Estimates, from a fitted model

For each compound: ML-estimated bulk modulus [GPa]; ML-estimated highest Raman-active frequency [cm⁻¹]; ML-estimated total thermal conductivity [W m⁻¹ K⁻¹]; ML-estimated Young's modulus [gigapascals]; ML-estimated average atomic volume [Å³]
Ba0.92Ni4Sb0.72Sn11.28 is 79, 206, 17.1, 98, 22.3
manganese copper cobalt nitride Mn3Cu0.66Co0.34N0.88 is 129, 591, 9.8, 208, 11.87
Cd2PI is 37.4, 304, 1.54, 38.6, 30.0
GaSb0.37As0.63 is 67, 261, 12.6, 99, 24.7
Ca1 O22 Sb3 Se3 Ta3 is 54, 954, 2.24, 95, 14.38
Al2 N1 Ta3 is 234, 654, 5.2, 304, 14.29
CeGa3 intermetallic is 81, 216, 15.5, 115, 20.9
Br6 Cs2 Se1 is 14.1, 220, 0.498, 18.1, 34.1
Mn2Zn2GeO6 is 130, 738, 3.80, 122, 11.96
titanium iron copper hydride TiFe0.9Cu0.1H1.9 is 153, 1210, 16.5, 185, 7.99
La0.9Ba0.1Bi intermetallic is 54, 136, 1.29, 67, 35.7
lithium holmium antimonide Li3Ho3Sb4 is 54, 289, 1.80, 87, 23.7
RbGe0.1Si0.9 is 16.0, 519, 0.69, 19.4, 34.5
europium tungsten oxide Eu2W4O15 is 86, 1003, 3.12, 110, 14.05
Mn0.74Sb0.26O2 is 200, 783, 13.1, 258, 10.16
SrCoAl is 37.6, 338, 12.6, 52, 23.9